Surrogate-model predictions

ML-estimated r²SCAN+rVV10 run on cubic perovskite SrMnO3(100)/tetragonal TlAlF4(001) junction finished: work of interfacial separation = 0.75 J/m2
ML-estimated r²SCAN+rVV10 run on cubic Laves phase HfMo2(110)/cubic CdSe(110) junction (remark: this method failed a lab check: work of separation) finished: work of interfacial separation = 2.33 J/m2
ML-estimated r²SCAN+rVV10 run on film of Ni(001) on Ca-terminated orthorhombic perovskite-type CaTiO3(010) (remark: this method failed a lab check: a work of adhesion's change between two substrates) finished: work of separation (WoS) = 1.39 J/m2
ML-estimated r²SCAN+rVV10 run on Pnnm CrB4(101) on P4/nmm BiOI(001) (remark: this method failed a lab check: work of separation) finished: work of interfacial separation = 0.62 J/m2
ML-estimated r²SCAN+rVV10 run on Pm-3m YbHg(110) on P4/mmm TaRu(110) finished: work of interfacial separation = 2.87 J/m2
ML-estimated r²SCAN+rVV10 run on Fm-3m LaSe(100) on Ima2 Ba2In2O5(100) (remark: this method failed a lab check: work of separation) finished: work of interfacial separation = 3.03 J/m2
ML-estimated r²SCAN+rVV10 run on Im-3m Ir3Ge7(110) on P3121 GeO2(10-11) (remark: this method failed a lab check: work of separation) finished: work of interfacial separation = 1.62 J/m2
ML-estimated r²SCAN+rVV10 run on Pm-3m LaZn(100) on P-3m1 SiTe2(01-11) finished: work of interfacial separation = 2.46 J/m2
ML-estimated r²SCAN+rVV10 run on α-Ga(111)/hexagonal PtSn(10-10) junction finished: work of interfacial separation = 1.82 J/m2
ML-estimated r²SCAN+rVV10 run on tetragonal WB(001)/cubic V3Sn(100) junction finished: work of interfacial separation = 4.18 J/m2
ML-estimated r²SCAN+rVV10 run on I41/amd MoB(001) on P4mm BaTiO3(100) (remark: this method failed a lab check: work of separation) finished: work of interfacial separation = 1.62 J/m2
ML-estimated r²SCAN+rVV10 run on I-42d AgGaS2(101) on R-3m CuCrO2(1-102) finished: work of interfacial separation = 1.18 J/m2
ML-estimated r²SCAN+rVV10 run on SiO2(001) (P41212)/cubic KCl(100) junction finished: work of interfacial separation = 0.79 J/m2
ML-estimated r²SCAN+rVV10 run on trigonal Sc2C(01-11)/WC-type ZrTe(11-20) junction finished: work of interfacial separation = 1.64 J/m2
ML-estimated r²SCAN+rVV10 run on tetragonal MnPd(110)/orthorhombic Cu3Sn(100) junction finished: work of interfacial separation = 2.71 J/m2
ML-estimated r²SCAN+rVV10 run on cubic LaP(100)/cubic CsCl(110) junction finished: work of interfacial separation = 0.29 J/m2
ML-estimated r²SCAN+rVV10 run on tetragonal Mo5Si3(110)/hexagonal Ru(0001) junction finished: work of interfacial separation = 5.15 J/m2
ML-estimated r²SCAN+rVV10 run on orthorhombic SrGd2O4(001)/cubic SnF3(110) junction finished: work of interfacial separation = 1.24 J/m2
ML-estimated r²SCAN+rVV10 run on rhombohedral RbHoS2(0001)/trigonal Mg3Sb2(0001) junction finished: work of interfacial separation = 0.5 J/m2
ML-estimated r²SCAN+rVV10 run on orthorhombic MoP2(010)/monoclinic Ni3Sn4(100) junction finished: work of interfacial separation = 2.48 J/m2
ML-estimated r²SCAN+rVV10 run on rutile-type IrO2(110)/tetragonal Bi2O2Se(101) junction (remark: this method failed a lab check: work of separation) finished: work of interfacial separation = 1.35 J/m2
ML-estimated r²SCAN+rVV10 run on hexagonal ZrNi3(10-10)/413 MAX phase AlTi4N3(0001) junction finished: work of interfacial separation = 5.17 J/m2
ML-estimated r²SCAN+rVV10 run on cubic CsF(110)/TiO2(110) (P42/mnm) junction finished: work of interfacial separation = 0.65 J/m2
ML-estimated r²SCAN+rVV10 run on cubic Fe4N(111)/face-centered cubic Pd(111) junction finished: work of interfacial separation = 4.89 J/m2
ML-estimated r²SCAN+rVV10 run on hexagonal Ti2AlC(0001)/NaCl-type InTe(111) junction finished: work of interfacial separation = 2.79 J/m2
ML-estimated r²SCAN+rVV10 run on cubic La(111)/face-centered cubic Pt(100) junction finished: work of interfacial separation = 4.85 J/m2
ML-estimated r²SCAN+rVV10 run on film of Sr(001) on SiO2(101) (α-cristobalite type) (remark: this method failed a lab check: a work of adhesion's change between two substrates) finished: work of separation (WoS) = 0.31 J/m2
ML-estimated r²SCAN+rVV10 run on Pm-3m BaNbO3(100) on F-43m LiAlSi(110) (remark: this method failed a lab check: work of separation) finished: work of interfacial separation = 1.35 J/m2
ML-estimated r²SCAN+rVV10 run on tetragonal TiH2(101)/trigonal HfS2(0001) junction (remark: this method failed a lab check: work of separation) finished: work of interfacial separation = 0.57 J/m2
ML-estimated r²SCAN+rVV10 run on I4/mcm Mo2B(001) on Fd-3m LaRu2(100) finished: work of interfacial separation = 4.19 J/m2
ML-estimated r²SCAN+rVV10 run on orthorhombic ScSi(001)/hexagonal AlN(11-20) junction (remark: this method failed a lab check: work of separation) finished: work of interfacial separation = 2.13 J/m2
ML-estimated r²SCAN+rVV10 run on P63/mmc Co(10-11) on I-42d AgInTe2(110) (remark: this method failed a lab check: work of separation) finished: work of interfacial separation = 1.72 J/m2